Machine-learning estimates, not calculations

ML-predicted r2SCAN+rVV10 predicts that I41md NbP(101) on P-3m1 MgCl2(0001) (remark: this method failed a lab check: work of separation) has an interface separation energy of 0.24 J m⁻².
ML-predicted r2SCAN+rVV10 predicts that orthorhombic Nb2B3(111)/hexagonal Re(10-11) has an interface separation energy of 5 J m⁻².
ML-predicted r2SCAN+rVV10 predicts that Pd(001) on a PtSi(210) substrate (remark: this method has passed no lab check, and failed one on pairs that react) has a work of interfacial separation per unit area of 3.49 J m⁻².
ML-predicted r2SCAN+rVV10 predicts that tetragonal FePt(101)/monoclinic Ta2O5(110) (remark: this method failed a lab check: work of separation) has an interface separation energy of 0.94 J m⁻².
ML-predicted r2SCAN+rVV10 gives orthorhombic YGe(010)/hexagonal Hf5Ge3(10-11) an interface separation energy of 2.65 J m⁻².
ML-predicted r2SCAN+rVV10 predicts that tetragonal Zr2Ni(101)/trigonal Ti2O(0001) has an interface separation energy of 3.9 J m⁻².
ML-predicted r2SCAN+rVV10 predicts that Fm-3m Rb2O(111) on P3221 SiO2(10-11) has an interface separation energy of 1.03 J m⁻².
ML-predicted r2SCAN+rVV10 gives Cmcm ZrSi2(021) on R-3m Ge4As2Te7(0001) (remark: this method failed a lab check: work of separation) an interface separation energy of 0.71 J m⁻².